La2Ag3 [Cmcm]
functional: ML-DFT (r2SCAN)
bulk modulus K: 54 GPa

Pt₂Si₃(101̄0) [P6₃/mmc] on a GaSe(0001) [P6̄m2] substrate
functional: ML-r2SCAN+rVV10 with HSE06 band edges
remark: this method failed a lab check
electron barrier height: 0.78 eV

F-43m BAs(110) on P42/mnm ZnSb2O6(100)
functional: ML-r2SCAN+rVV10 with HSE06 band edges
valence band offset ΔEv (positive if lower in ZnSb₂O₆): 2.89 eV

Rb₂Be₂Ge₂As₄P₃ [P2₁/m]
functional: ML-DFT (r2SCAN)
r2SCAN electronic dielectric constant: 7.97